A fitted model's guesses for known or invented materials

When monoclinic barium aluminum niobate (C2) is calculated with ML-DFT (PBEsol), the modulus of rigidity (G) is 87 GPa.